# ML estimates (not first-principles results)

Within ML-DFT-r2SCAN, amorphous In46Si40Zn14 oxide (remark: a learned potential made the glass) is found to have a static k value of 10.2.
RaCa7W8O32 [P212121] was studied in ML-DFT-r2SCAN, where its estimated energy gap equals 4.63 eV.
monoclinic CoSnF5 [C2/c] was studied in ML-r2SCAN+U (remark: without LO-TO splitting), where its ω_max(Γ) equals 535 cm^-1.
Within ML-r2SCAN+rVV10, Si–Zn–O glass (21.6 at.% Si, 17.6 at.% Zn and 60.8 at.% O) (remark: a learned potential made the glass) is found to have a density of 3.39 g/cc.
orthorhombic Li2HgSnSe4 [Cmm2] was studied in ML-r2SCAN+rVV10, where its shear elastic modulus equals 13.0 GPa.
Sc2ZnB6 [Pbam] was studied in ML-r2SCAN, quasi-harmonic to first order, where its r2SCAN-calculated average linear thermal expansivity at T = 300 K equals 7.6 ×10⁻⁶ K⁻¹.
Within ML-GW (G0W0@r2SCAN), orthorhombic KEr2CuSe4 [Cmcm] (remark: 4f levels left out) is found to have an estimated energy gap of 1.83 eV.
KNa2SrO2 [P21/c] was studied in ML-DFT-r2SCAN, where its shear elastic modulus equals 8.6 GPa.
Within ML-r2SCAN+rVV10, Si2N2O(110) covered by GdTaO4(010) (remark: this method failed a lab check) is found to have a work of separation per unit area of 2.11 J m⁻².
tetragonal ordered K2Te0.5S0.5 [P4/mmm] was studied in ML-r2SCAN+rVV10, where its formation energy from the elements equals -1.25 eV/atom.
Within ML-r2SCAN+rVV10, P63/mmc Mg(0001) on I41/amd CaCrO4(101) (remark: this method failed a lab check) is found to have a work of separation per unit area of 1.86 J m⁻².
Within ML-r2SCAN and r2SCAN+rVV10, orthorhombic Rb6SF4 [Pbcn] is found to have a static relative permittivity of 7.2.
Within ML-r2SCAN+rVV10, tetragonal Cs2AuH2 [P4/mnc] is found to have a shear elastic modulus of 5.8 GPa.
Within ML-DFT-r2SCAN, crystalline V3WN4 on top of a-HfO2 (remark: a learned potential made the glass) is found to have a rigid work of separation of 2.00 J m⁻².
monoclinic KTh2S4 [P21/m] was studied in ML-r2SCAN+D4, where its shear elastic modulus equals 18.3 GPa.
Within ML-r2SCAN+rVV10, 1L-BiOBr in contact with TiC(100) is found to have an unrelaxed W_sep of 0.33 J m⁻².